Learned estimates of DFT results (not calculations)

[ML-DFT (r2SCAN)] Ac5Nb2O12 [C2/m], at 300 K: phonon frequency at which cumulative κ_lat reaches 50% of the total = 46 cm^-1
[ML-r2SCAN+U] orthorhombic MoCrF4 [Cmmm], temperature: 300 K: phonon frequency at which cumulative κ_lat reaches 50% of the total = 77 cm^-1
[ML-r2SCAN+U] orthorhombic MnSc2TeO8 [Cmmm], temperature: 300 K: phonon frequency at which cumulative κ_lat reaches 50% of the total = 103 cm^-1
[ML-DFT (r2SCAN)] hexagonal Sm3BeCrS7 [P6_3], temperature: 300 K: phonon frequency at which cumulative κ_lat reaches 50% of the total = 40 cm^-1
[ML-DFT (r2SCAN)] triclinic Ba2CaCd2CuO6 [P-1], temperature: 300 K: phonon frequency at which cumulative κ_lat reaches 50% of the total = 43 cm^-1
[ML-DFT (r2SCAN)] monoclinic Ti3SnO8 [P2], temperature: 300 K: phonon frequency at which cumulative κ_lat reaches 50% of the total = 79 cm^-1
[ML-r2SCAN+U] MgMnFe4O8 [F-43m], at 300 K: phonon frequency at which cumulative κ_lat reaches 50% of the total = 66 cm^-1
[ML-r2SCAN+rVV10] rhombohedral CsGa3Te8Cl12 [R32], temperature: 300 K: phonon frequency at which cumulative κ_lat reaches 50% of the total = 17 cm^-1
[ML-DFT (r2SCAN)] triclinic NiHPO3 [P1], temperature: 300 K: phonon frequency at which cumulative κ_lat reaches 50% of the total = 67 cm^-1
[ML-r2SCAN+U] orthorhombic PdGaCrO4 [Imma], temperature: 300 K: phonon frequency at which cumulative κ_lat reaches 50% of the total = 69 cm^-1
[ML-DFT (r2SCAN)] monoclinic Na2Ti6O13 [C2/m], temperature: 300 K: phonon frequency at which cumulative κ_lat reaches 50% of the total = 108 cm^-1
[ML-DFT (r2SCAN)] monoclinic PrAsO4 [P2_1/c], temperature: 300 K: phonon frequency at which cumulative κ_lat reaches 50% of the total = 58 cm^-1
[ML-DFT (r2SCAN)] Li2CuSb [F-43m], at 300 K: phonon frequency at which cumulative κ_lat reaches 50% of the total = 70 cm^-1
[ML-r2SCAN+U] cubic Cu2TiO4 [Fd-3m], temperature: 300 K: phonon frequency at which cumulative κ_lat reaches 50% of the total = 67 cm^-1
[ML-r2SCAN+rVV10] orthorhombic KRb2U2AgO6 [Cmcm], temperature: 300 K: phonon frequency at which cumulative κ_lat reaches 50% of the total = 49 cm^-1
[ML-DFT (r2SCAN)] CsTaWN4 [P3], at 300 K: phonon frequency at which cumulative κ_lat reaches 50% of the total = 54 cm^-1
[ML-r2SCAN+rVV10] orthorhombic CsYHgTe3 [Cmcm], temperature: 300 K: phonon frequency at which cumulative κ_lat reaches 50% of the total = 26 cm^-1
[ML-DFT (r2SCAN)] hexagonal CuAuGa2O4 [P-6m2], temperature: 300 K: phonon frequency at which cumulative κ_lat reaches 50% of the total = 67 cm^-1
[ML-DFT (r2SCAN)] tetragonal Be3Ga6Po6Te4Se2 [I-4], temperature: 300 K: phonon frequency at which cumulative κ_lat reaches 50% of the total = 29 cm^-1
[ML-DFT (r2SCAN)] monoclinic C3H2N2O3 [P2_1/c], temperature: 300 K: phonon frequency at which cumulative κ_lat reaches 50% of the total = 59 cm^-1
[ML-DFT (r2SCAN)] orthorhombic Cu2BeGeS4 [Pmn2_1], temperature: 300 K: phonon frequency at which cumulative κ_lat reaches 50% of the total = 44 cm^-1
[ML-r2SCAN+rVV10] monoclinic BaInBiTe2Se2 [P2_1/m], temperature: 300 K: phonon frequency at which cumulative κ_lat reaches 50% of the total = 25 cm^-1
[ML-r2SCAN+rVV10] LaSeBr [Pnma], at 300 K: phonon frequency at which cumulative κ_lat reaches 50% of the total = 51 cm^-1
[ML-r2SCAN+rVV10] monoclinic KBS2 [C2/c], temperature: 300 K: phonon frequency at which cumulative κ_lat reaches 50% of the total = 80 cm^-1
[ML-r2SCAN+rVV10] BiGe2S4 [P4/nnc], at 300 K: phonon frequency at which cumulative κ_lat reaches 50% of the total = 32 cm^-1
[ML-DFT (r2SCAN)] SrGaTe2PS2 [I41/a], at 300 K: phonon frequency at which cumulative κ_lat reaches 50% of the total = 27 cm^-1
[ML-r2SCAN+rVV10] triclinic Sr2Y3ScSe8 [P-1], temperature: 300 K: phonon frequency at which cumulative κ_lat reaches 50% of the total = 40 cm^-1
[ML-DFT (r2SCAN)] orthorhombic Cu2CdGeS4 [Pmn2_1], temperature: 300 K: phonon frequency at which cumulative κ_lat reaches 50% of the total = 33 cm^-1
[ML-r2SCAN+rVV10] triclinic LiCaSe3 [P-1], temperature: 300 K: phonon frequency at which cumulative κ_lat reaches 50% of the total = 40 cm^-1
[ML-r2SCAN+rVV10] triclinic ordered CdTe0.8Se0.2 [P1], temperature: 300 K: phonon frequency at which cumulative κ_lat reaches 50% of the total = 20 cm^-1
[ML-DFT (r2SCAN)] monoclinic CdTaF7 [P2_1/m], temperature: 300 K: phonon frequency at which cumulative κ_lat reaches 50% of the total = 45 cm^-1
[ML-r2SCAN+rVV10] orthorhombic CsSmBeS3 [Cmcm], temperature: 300 K: phonon frequency at which cumulative κ_lat reaches 50% of the total = 49 cm^-1